Output of a DFT surrogate for materials that may not exist (not calculations)

According to ML-DFT (r2SCAN), LaCu3Co12 in P4/mmm, No. 123 has an ωp of 4.12 eV.
At the ML-DFT (r2SCAN) level, CaYAg4 in Imm2, No. 44 shows an ωp of 4.52 eV.
According to ML-DFT (r2SCAN), Zr5Ge3Te in C2/c, No. 15 has an ωp of 2.49 eV.
At the ML-DFT (r2SCAN) level, Ti8Al2Cr2Mo in P2_1, No. 4 shows an ωp of 1.48 eV.
According to ML-DFT (r2SCAN), RuRh3B2 in Ibam has an ωp of 4.34 eV.
At the ML-DFT (r2SCAN) level, Sr2Rh7Sn12 in P-6 shows an ωp of 2.47 eV.
According to ML-DFT (r2SCAN), ThTi5Al2Rh2 in Cmme, No. 67 has an ωp of 2.35 eV.
At the ML-DFT (r2SCAN) level, YCu4Zn8 in I4/mmm shows an ωp of 5.22 eV.
At the ML-DFT (r2SCAN) level, Y2RhAl7 in P-4m2, No. 115 shows an ωp of 3.36 eV.
At the ML-DFT (r2SCAN) level, Hf2Sn7Rh2 in C2/m, No. 12 shows an ωp of 3.34 eV.
At the ML-r²SCAN, from the Fermi surface level, Sr3MgTiZn3Au8 in R3m, No. 160 shows an average Drude plasma frequency of 3.74 eV.
At the ML-DFT (r2SCAN) level, ZrIrNi2 in P2_1/m, No. 11 shows an ωp of 3.47 eV.
At the ML-r²SCAN+rVV10 level, Tb4Sb3Te in Pm-3m, No. 221 shows an ωp of 3.50 eV.
According to ML-r²SCAN+rVV10, Sr2MnCaSe5 in Cmc21 has an ωp of 1.21 eV.
At the ML-r²SCAN+rVV10 level, Y4SnAs3 in Pm-3m, No. 221 shows an ωp of 3.16 eV.
According to ML-DFT (r2SCAN), Ba2SiSn2SbPd4 in Imm2, No. 44 has an ωp of 3.91 eV.
According to ML-DFT (r2SCAN), YMgRh2Si2 in P-3m1, No. 164 has an ωp of 5.08 eV.
According to ML-DFT (r2SCAN), MgTiGa2B3 in P-3m1, No. 164 has an ωp of 4.71 eV.
At the ML-DFT (r2SCAN) level, La4Pd3As in Pmm2 shows an ωp of 3.00 eV.
At the ML-DFT (r2SCAN) level, Ta2InSi in P2_1/m, No. 11 shows an ωp of 3.74 eV.
According to ML-r²SCAN, from the Fermi surface, Sc3AsPSe in Immm, No. 71 has an average Drude plasma frequency of 4.15 eV.
According to ML-DFT (r2SCAN), ordered Ti0.5Zr0.5C in P4/mmm, No. 123 has an ωp of 3.57 eV.
At the ML-DFT (r2SCAN) level, BaCuGe in P6_3/mmc, No. 194 shows an ωp of 4.11 eV.
At the ML-DFT (r2SCAN) level, Y2Ge3Fe2 in Cmmm, No. 65 shows an ωp of 2.37 eV.